Properties predicted by machine learning for possibly hypothetical materials.

| formula | space group | system | method | remark | result |
|---|---|---|---|---|---|
| Au6Ga2Cd4Mn4Hf | P3m1, no. 156 | (10-11) slab | ML-r²SCAN+rVV10 | - | electron work function 4.30 eV |
| Ba3Y6Si6SnS21F9 | P212121, no. 19 | (211) slab, from the bulk band edges | ML-r²SCAN | - | ionization energy 5.35 eV |
| HfTaNC | Cmcm | (010) surface | ML-r²SCAN | - | electron work function 2.94 eV |
| PtTi2 | I4/mmm, no. 139 | (001) slab | ML-r²SCAN | - | E_surf 2.15 J/m² |
| amorphous Te85Ba15 oxide | - | - | ML-r²SCAN+rVV10 | a learned potential made the glass | ρ 5.51 g cm⁻³ |
| NdCsO2 | I41/amd, no. 141 | (112) slab, from the bulk band edges | ML-r²SCAN | 4f levels left out | ionization energy 3.24 eV |
| P63mc PbI2(0001) [4H polytype] on 4H SiC(10-10) | - | - | ML-r²SCAN+rVV10 with HSE06 band edges | - | valence-band edge of PbI2 above that of SiC -0.62 eV |
| Fe2W3O12 | P21/c, no. 14 | - | ML-r²SCAN+U | - | effective mass of a hole (m*_h) 15.3 mₑ |
| IrSr3S2 | P4/nmm, no. 129 | - | ML-r²SCAN+rVV10 | - | shear modulus of elasticity 30.2 GPa |
| Im-3m Mo(110) on F-43m NiSe(110) | - | - | ML-r²SCAN+rVV10 with HSE06 band edges | this method failed a lab check | Schottky barrier to the conduction band 0.49 eV |
| ZnBa3SiP3N9 | P2/c, no. 13 | - | ML-r²SCAN | - | average lattice thermal conductivity κ_L at 300 K without isotope scattering (Boltzmann transport equation, r2SCAN) 6.3 W/mK |
| GaAs0.625Sb0.375/In0.6875Ga0.3125As0.375P0.625 on GaSb(001) | - | - | ML-HSE06 + spin-orbit coupling | this method failed a lab check | conduction-band edge of In0.6875Ga0.3125As0.375P0.625 above that of GaAs0.625Sb0.375 -0.02 eV |